Estimates, from a fitted model

# ML-estimated band gap [eV]
Cs2ZrO3: 4.91
Rb2Pb2Hg3S8: 2.01
Mg(ClO3)2: 7.81
Ca2La3AlSe8: 2.30
Na4Zr3Se14: 1.76
Rb3MgTc2B5O14: 2.15
Li8Ce0.96Ti0.04O6: 3.68
Sr2Gd2Fe4S11: 0.67
Zn0.2Ga0.8As0.7Te0.3: 1.35
Zn9B2C4Cl8: 3.44
BaErAgTe2.25Se0.75 [Cmcm]: 1.52
ZnAl2Se3S0.92O0.08: 3.49
HfNbN3: 1.58
Ir0.58Rh0.36Se1.9S0.1: 0.65
Cd2InAgS4: 1.87
Ca3SbP [Pm-3m]: 1.37